Estimates, from a fitted model

Columns: ML-estimated highest optical mode frequency [wavenumbers]; ML-estimated Debye temperature [kelvin]
CrTe2Co: 274 214
GeTe3P: 412 184
tetragonal BaTa2O6 (#136): 896 411
Al0.25Tl1.75O3: 669 280
Ba4Cd2HgW2O13: 818 312
TiCuO2: 732 467
Cs3Bi1.04Sb0.96Br9: 206 126
GeP2: 427 346
ZrZn2Ni: 251 339
BaV2P3.6Sb0.4O14: 1223 441
GdMn7O12: 644 529
K2SnI6: 177 106
ZrSn3NF7: 762 213
Mn10Sn3O16: 610 460
SrNdGaO4: 659 460
Co4Nb2S9: 427 316